# Output of a DFT surrogate for known or invented materials (not first-principles results)

compound  space group  case  method  remark  result
melt-quenched amorphous lanthanum tantalum aluminum oxide (Ta/(La+Ta+Al) = 0.14, Al/(La+Ta+Al) = 0.1)  -  -  ML-r2SCAN+rVV10  a learned potential made the glass  energy of formation from the elements -3.61 eV/atom
Mn3Ta3N  Fd-3m  -  ML-DFT (r2SCAN)  -  elastic shear modulus 138 GPa
Ti2VAuC  P4/mmm  -  ML-DFT (r2SCAN)  -  ωp 2.42 eV
NiPt2  Immm  (013) surface  ML-r2SCAN+rVV10  -  surface formation energy 2.16 J/m²